According to ML-r2SCAN+rVV10, a film of Zr(0001) on RuO2(101) (rutile type) (remark: this method failed a lab check) has a work of separation W_sep of 5.9 J/m^2. According to ML-r2SCAN, amorphous La0.61Al0.31Sr0.08O0.73N0.487 (remark: a learned potential made the glass) has an estimated electronic band gap taking tail states into account of 2.4 eV.